{"compound": "LaTi₆O₁₂(010) surface", "space_group": "Cm, no. 8", "method": "ML-r²SCAN+U", "predicted band gap energy at the crystal face [eV]": 0.53}
{"compound": "MnY₂Se₄(310) surface", "space_group": "Fd-3m, no. 227", "method": "ML-r2SCAN", "predicted band gap energy at the crystal face [eV]": 0.83}
{"compound": "Sr₄PNTe(010) surface", "space_group": "Cmcm, no. 63", "method": "ML-r2SCAN", "predicted band gap energy at the crystal face [eV]": 0.83}
{"compound": "Al₂Si₂O₇(11-1) surface", "space_group": "C2/c, no. 15", "method": "ML-r2SCAN", "predicted band gap energy at the crystal face [eV]": 5.29}
{"compound": "Mg₄AlV₃O₁₃(100) surface", "space_group": "Pna2₁, no. 33", "method": "ML-r2SCAN", "predicted band gap energy at the crystal face [eV]": 2.65}
{"compound": "La₄Ta₂O₁₁(001) surface", "space_group": "P-1, no. 2", "method": "ML-r2SCAN", "predicted band gap energy at the crystal face [eV]": 3.89}
{"compound": "AgCoHfS4", "space_group": "Imma", "system": "(011) surface", "method": "ML-r2SCAN", "predicted band gap energy at the crystal face [eV]": 0.20}
{"compound": "CsPHF₃(100) surface", "space_group": "I-42m, no. 121", "method": "ML-r2SCAN", "predicted band gap energy at the crystal face [eV]": 4.72}
{"compound": "Ba₂Mg₃VS₆(24-1) surface", "space_group": "C2/c, no. 15", "method": "ML-r2SCAN", "predicted band gap energy at the crystal face [eV]": 1.29}
{"compound": "SbAsO₄(011) surface", "space_group": "P2₁/m, no. 11", "method": "ML-r²SCAN+rVV10", "predicted band gap energy at the crystal face [eV]": 3.58}
{"compound": "MgSnF₆(02-21) surface", "space_group": "R-3, no. 148", "method": "ML-r2SCAN", "predicted band gap energy at the crystal face [eV]": 4.98}
{"compound": "SbCl2", "space_group": "I41/a", "system": "(112) surface", "method": "ML-r²SCAN+rVV10", "predicted band gap energy at the crystal face [eV]": 2.03}